Machine-learned estimates follow: all values approximate what the named method would give, and none is a calculation or measurement. Some random noise has been added.

As for vanadium on Sc's site next to interstitial Cl in cubic Sc2O3 (Ia-3), the pairing energy (positive = bound) for neutral pair from neutral constituents with estimated HSE comes out at 5.06 eV.
The short answer is that the estimated HSE association energy (neutral pair from neutral constituents, positive = bound) for the Sc-O pair (Sc_W–O_i) in 2H-WSe2 is 1.0 eV.
For the Pt_i-Fe_i complex in gallium(III) antimonide, estimated HSE gives the E_b (energy released on pairing) for neutral pair from neutral constituents as 1.4 eV.
Checked the estimated HSE binding energy E_b (neutral pair from neutral constituents, > 0 is attractive) for a complex of substitutional Bi on the Al site and substitutional Nb on the Al site in corundum (Al2O3) and got 1.5 eV.
Estimated HSE puts the binding energy (positive if they attract) (between neutral defects) for Ca on C's site next to interstitial W in C (Fd-3m) at about 7.35 eV.
With exchange and correlation described by estimated HSE, the E$_{b}$ for neutral pair from neutral constituents (positive = bound) for the complex formed by interstitial silver and interstitial zirconium in alpha-quartz SiO$_{2}$ (P3$_{2}$21, no. 154) is about 1.2 eV.
In the case of a Ti–P defect pair (Ti_Al–P_As) in B3 aluminum arsenide, the association energy (neutral pair from neutral constituents, isolated defects minus complex) from estimated HSE is about 0.9 eV.
For reference, the estimated HSE binding energy (positive if they attract) (between neutral defects) for a Li–F defect pair (Li(Sn)–F(O)) in rutile tin dioxide (P42/mnm) is about 3.4 eV.
The estimated HSE data give the pair binding energy (neutral defects, positive = bound) for a Sc interstitial complexed with a Pt interstitial in alpha-Al2O3 (R-3c, no. 167) as 3.39 eV.
This section concerns the Si-Sn pair (Si$_{\mathrm{O}}$–Sn$_{\mathrm{Ti}}$) in anatase TiO$_{2}$ (I4$_{1}$/amd), whose binding energy (positive if they attract) (between neutral defects) in estimated HSE is about -0.17 eV.
Here the binding energy (positive if they attract) (between neutral defects) for a pair made of Cr replacing Ga and Se replacing As (CrGa–SeAs) in CuAu-type InGaAs2 (atomically ordered alloy) is given by estimated HSE as 0.2 eV.
